Approximate values from a learned model for known or invented materials:

Within ML-r2SCAN, IrCu2Pt (space group P4mm, No. 99) is found to have a unscreened plasma energy of free electrons of 5.65 eV.
SrV6Zn3Si15 (space group R-3m, No. 166) was studied in ML-r2SCAN, where its unscreened plasma energy of free electrons equals 1.95 eV.
Sc3N2Sn (space group P4/mmm) was studied in ML-r2SCAN, where its unscreened plasma energy of free electrons equals 4.43 eV.
Within ML-r2SCAN, Fe4Si (space group Fmmm, No. 69) is found to have a unscreened plasma energy of free electrons of 4.81 eV.